* Fe14ZnCoO16 (P4/mmm): ML-r2SCAN+U vibrational free energy (600 K) -66 meV/atom
* MnCuAs$_{2}$S$_{6}$ (C2, monoclinic): ML-r2SCAN+rVV10 vibrational free energy (600 K) -142 meV/atom